La3AlO6 [R3m, rhombohedral] / ML-DFT (r2SCAN) / pressure derivative of the band gap: 10 meV/GPa
La2MgIrO6 [Fm-3m, cubic] / ML-r²SCAN+U / pressure derivative of the band gap: -4 meV/GPa
Al2NbTaO6 [R-3m] / ML-r²SCAN+U / pressure derivative of the band gap: -1 meV/GPa
CsEu3F10 [Fm-3m] / ML-DFT (r2SCAN) / pressure derivative of the band gap: 4 meV/GPa
HfNiGe [F-43m, cubic] / ML-DFT (r2SCAN) / pressure derivative of the band gap: 5 meV/GPa
Fr2ZrSe3 [Cmcm] / ML-r²SCAN+rVV10 / pressure derivative of the band gap: -67 meV/GPa
Ca3GeTe4 [Cmmm] / ML-r²SCAN+rVV10 / pressure derivative of the band gap: -44 meV/GPa
SrCaAsF [P4/nmm, tetragonal] / ML-DFT (r2SCAN) / pressure derivative of the band gap: -10 meV/GPa
SrMn2(Fe2O7)2 [P-1] / ML-DFT (r2SCAN) / pressure derivative of the band gap: 5 meV/GPa
SrHf2O5 [C2, monoclinic] / ML-DFT (r2SCAN) / pressure derivative of the band gap: -2 meV/GPa
MgMnHfS4 [Imma, orthorhombic] / ML-DFT (r2SCAN) / pressure derivative of the band gap: -51 meV/GPa
Li3POS3 [Cmc21] / ML-DFT (r2SCAN) / pressure derivative of the band gap: -8 meV/GPa
TlSi6AsS16 [C2, monoclinic] / ML-r²SCAN+rVV10 / pressure derivative of the band gap: -21 meV/GPa
PdFeV4O12 [C2] / ML-r²SCAN+U / pressure derivative of the band gap: -12 meV/GPa
Al2BP3O12 [P63/m] / ML-DFT (r2SCAN) / pressure derivative of the band gap: 63 meV/GPa
MgHg2BeO4 [I-42m, tetragonal] / ML-DFT (r2SCAN) / pressure derivative of the band gap: 8 meV/GPa
Er2S3 [P21/c, monoclinic] / ML-r²SCAN+rVV10 (remark: 4f levels left out) / pressure derivative of the band gap: -43 meV/GPa
MgRaMo2N4 [P-1] / ML-DFT (r2SCAN) / pressure derivative of the band gap: 3 meV/GPa
V5Ga4Fe6O20 [Cm] / ML-DFT (r2SCAN) / pressure derivative of the band gap: -8 meV/GPa
Sn2TeS2 [Cc] / ML-r²SCAN+rVV10 / pressure derivative of the band gap: -173 meV/GPa
Na3AsSe2S2 [Pnma, orthorhombic] / ML-r²SCAN+rVV10 / pressure derivative of the band gap: -20 meV/GPa
Li6Ta2O7 [P-1] / ML-DFT (r2SCAN) / pressure derivative of the band gap: -25 meV/GPa
Mg8H20N14Ni [P-1, triclinic] / ML-r²SCAN+rVV10 / pressure derivative of the band gap: 67 meV/GPa